| Formula | Symmetry | Method | CIELAB lightness |
|---|---|---|---|
| Ba8IrAu3 | No. 21 | ML-DFT-r2SCAN | 76 |
| Ac2Mg3Zn2 | No. 156 | ML-DFT-r2SCAN | 86 |
| Ti4Mg3Hf | P4/mmm | ML-DFT-r2SCAN | 81 |
| Mo2Ni6Cu | No. 69 | ML-DFT-r2SCAN | 85 |
| BaPdIn3 | No. 63 | ML-DFT-r2SCAN | 79 |
| Ti13ZnCo2NiAs | No. 63 | ML-DFT-r2SCAN | 79 |
| MgPt2Au10 | No. 69 | ML-DFT-r2SCAN | 81 |
| W4Zr3 | No. 191 | ML-DFT-r2SCAN | 81 |